Rough figures, taken from calculations and perturbed at random.

Approximate HSE | Be on the Ga site adjacent to Cd on the Ga site in wurtzite gallium nitride | E<sub>b</sub> (neutral pair from neutral constituents, positive = bound) | 0.3 eV
At the approximate r²SCAN level, the upper limit of the migration energy within the (2 0 -1) plane for Pd migration by the interstitial mechanism in Ga2O3 (C2/m, β-phase, charge 0) is 2.45 eV.
The predicted E(+1/+2) - E<sub>VBM</sub> for P on Si's site next to a vacancy of Si in zinc-blende SiGe (F-43m, an ordered alloy) (remark: P_Si–v_Si(+1) can rearrange into a lower defect; P_Si–v_Si can rearrange into a lower defect; at or just beyond a band edge in HSE06), using approximate r²SCAN, is -0.51 eV.
In this work, the energy required to form a vacancy for Ag migration by the vacancy mechanism in Pt (Fm-3m, fcc, on Pt's site, paired with a vacancy of Pt) at the approximate r²SCAN level is 0.7 eV.
Approximate HSE predicts the E<sub>b</sub> (E<sub>F</sub> = E<sub>v</sub> + E<sub>g</sub>/2, positive = bound) for F on the O site adjacent to Y on the Zr site in baddeleyite (zirconium dioxide) to be about 0.34 eV.
Turning to Al on La's site next to Hf on La's site in hexagonal La2O3 (P-3m1), the approximate r²SCAN E(-1/+1) - E<sub>VBM</sub> amounts to about 4.40 eV.
Using approximate PBE0, we find that the E<sub>b</sub> ((V<sub>O</sub>–H<sub>i</sub>)<sup>-3</sup> formed from V<sub>O</sub><sup>-2</sup> + H<sub>i</sub><sup>-1</sup>, positive = bound) for an O-site vacancy adjacent to a H interstitial in hexagonal lanthana is about 0.53 eV.
